Machine-learning estimates, not calculations

ML-HSE run on rock-salt MgO, Ca_Mg–Na_Mg finished: Eb (Ca_Mg^0 + Na_Mg^0 -> (Ca_Mg-Na_Mg)^0, energy released on pairing) = 0.24 eV
estimated HSE run on InGaZnO4 [P2/m], Li on In's site next to Sr on Zn's site, an ordered alloy (remark: shallow levels aren't counted) finished: E(+1/0) - E_VBM = 0.52 eV
ML-estimated HSE run on diamond cubic Si [Fd-3m], Al_Si–Cl_Si finished: Eb (neutral pair from neutral constituents, energy released on pairing) = 2.47 eV
surrogate HSE run on zinc-blende Si0.5Ge0.5, S_Si–Se_Ge, ordered alloy structure finished: Eb (n-type limit, EF = Ec, energy released on pairing) = 1.61 eV
estimated HSE run on c-BN, Be_B–Mn_i finished: Eb (EF = Ev + Eg/2, energy released on pairing) = 1.63 eV
ML-HSE run on ordered Hf0.5Zr0.5O2 [Pc], Fe_Hf–La_Hf, ordered alloy structure finished: Eb (Fe_Hf^-3 + La_Hf^-1 -> (Fe_Hf-La_Hf)^-4, energy released on pairing) = -0.19 eV
ML-HSE run on hexagonal GeO2, complex of a F atom occupying an O lattice site and interstitial vanadium (remark: shallow levels aren't counted) finished: E(+3/+2) - E_VBM = 2.42 eV
surrogate HSE run on alpha-quartz SiO2, B_Si–Te_O (remark: shallow levels aren't counted) finished: E(0/−1) - E_VBM = 3.96 eV
estimated HSE run on w-AlN, K_Al–Sc_Al (remark: shallow levels aren't counted) finished: E(+1/0) - E_VBM = 0.6 eV
ML-predicted HSE run on 4H-SiC, Al_Si–Cl_C (remark: shallow levels aren't counted) finished: E(0/−1) - E_VBM = 2.94 eV
ML-estimated HSE run on zinc-blende BAs [F-43m], interstitial Mn diffusion, triply positive finished: migration barrier = 2.17 eV
ML-predicted HSE run on monoclinic ZrO2 [P21/c], P on Zr's site next to interstitial F finished: Eb (n-type limit, EF = Ec, energy released on pairing) = -0.05 eV
estimated HSE run on α-Al2O3 [R-3c], Sc on Al's site next to Y on Al's site (remark: shallow levels aren't counted) finished: E(0/−2) - E_VBM = 7.63 eV
ML-HSE run on C [Fd-3m], Ag_C–Sn_C finished: Eb (Ag_C^0 + Sn_C^0 -> (Ag_C-Sn_C)^0, energy released on pairing) = 3.14 eV
estimated HSE run on ZrSiO4 [I41/amd], Hf on Zr's site next to Sc on Si's site finished: Eb (EF = Ev + Eg/2, energy released on pairing) = 0.11 eV
estimated HSE run on beta-Si3N4, O_N–Na_i finished: Eb (O_N^+1 + Na_i^+1 -> (O_N-Na_i)^+2, energy released on pairing) = -0.89 eV
ML-estimated HSE run on tetragonal SrTiO3 [I4/mcm], Fe on Ti's site next to interstitial F (remark: shallow levels aren't counted) finished: E(0/−1) - E_VBM = 0.93 eV
ML-estimated HSE run on 2H-MoS2 [P63/mmc], Al on Mo's site next to Ga on S's site finished: Eb (p-type limit, EF = Ev, energy released on pairing) = 1.32 eV
ML-estimated HSE run on ZB GaAs, Al_Ga–Ni_i (remark: shallow levels aren't counted) finished: E(+1/0) - E_VBM = 0.19 eV
ML-HSE run on wurtzite GaN [P63mc], interstitial Ga next to interstitial H (remark: shallow levels aren't counted) finished: E(+4/+2) - E_VBM = 0.91 eV
surrogate HSE run on CaF2 [Fm-3m], Cl_F–H_i finished: Eb (Cl_F^+2 + H_i^+1 -> (Cl_F-H_i)^+3, energy released on pairing) = -0.52 eV
ML-HSE run on HfO2 [Pca21], Ta on Hf's site next to Ti on Hf's site finished: Eb (Ta_Hf^-2 + Ti_Hf^-2 -> (Ta_Hf-Ti_Hf)^-4, energy released on pairing) = -0.21 eV
ML-HSE run on zinc-blende GaP [F-43m], Mo_Ga–Vac_P finished: Eb (EF = Ev + Eg/2, energy released on pairing) = 1.61 eV
surrogate HSE run on bixbyite In2O3 [Ia-3], Be_In–H_i finished: Eb (n-type limit, EF = Ec, energy released on pairing) = 1.11 eV